Approximate values from a learned model (not calculations)

| Crystal | Symmetry | Functional | Static dielectric constant |
|---|---|---|---|
| Ge3Hg2Se5 | I-4m2 | ML-r2SCAN and r2SCAN+rVV10 | 21.5 |